F-43m CuBr(110) on F-43m ScPdSb(100) | ML-r²SCAN+rVV10 (remark: this method failed a lab check) | W_sep 0.9 J/m2